Machine-learning estimates, not calculations

With ML-r2SCAN+rVV10, we obtain for V3Sn (110) deposited on AlF3 (11-20) (remark: this method failed a lab check: work of separation) a work of separation of 1.09 J m-2.
Calculations on Ti5Al2C3 (0001) deposited on Zr2N2S (0001) with ML-r2SCAN+rVV10 (remark: this method failed a lab check: work of separation) yield a work of separation of 3.48 J m-2.
With ML-r2SCAN+rVV10, we obtain for K (111) deposited on TaNi2 (110) a work of separation of 1.13 J m-2.
With ML-r2SCAN+rVV10, we obtain for CaCl2 (110) deposited on VS4 (11-1) a work of separation of 0.3 J m-2.
Calculations on P6/mmm YB2(10-11) on P63/mmc Zr(10-11) with ML-r2SCAN+rVV10 yield a work of separation of 3.16 J m-2.
With ML-r2SCAN+rVV10, we obtain for Fm-3m TmN(100) on Pa-3 MgTe2(110) a work of separation of 0.76 J m-2.
Calculations on AuSn (10-11) deposited on ThSe (100) with ML-r2SCAN+rVV10 yield a work of separation of 1.49 J m-2.
Calculations on TiSi (001) deposited on BiI3 (0001) with ML-r2SCAN+rVV10 (remark: this method failed a lab check: work of separation) yield a work of separation of 0.72 J m-2.
With ML-r2SCAN+rVV10, we obtain for NbO (100) deposited on HgIn (10-14) a work of separation of 2.39 J m-2.
Calculations on Ta3B2 (100) deposited on tetragonal YSi2 (001) with ML-r2SCAN+rVV10 yield a work of separation of 3.54 J m-2.
With ML-r2SCAN+rVV10, we obtain for Zn(0001) on NbN(110) (rock salt structure) (remark: this method has passed no lab check, and failed one on pairs that react) a work of separation of 2.21 J m-2.
With ML-r2SCAN+rVV10, we obtain for Pd3B (001) deposited on Ta2AlC (0001) a work of separation of 4.51 J m-2.
With ML-r2SCAN+rVV10, we obtain for Ni2B (112) (CuAl2 structure) with a Mo (110) overlayer (remark: this method has passed no lab check, and failed one on pairs that react) a work of separation of 4.94 J m-2.
Calculations on Ta2C (01-11) deposited on RuO2 (101) with ML-r2SCAN+rVV10 yield a work of separation of 3.79 J m-2.
With ML-r2SCAN+rVV10, we obtain for CaSnF6 (01-12) deposited on RbErO2 (0001) a work of separation of 0.43 J m-2.
Calculations on I4/mcm V5Si3(101) on F-43m NiMnSb(110) with ML-r2SCAN+rVV10 yield a work of separation of 3.14 J m-2.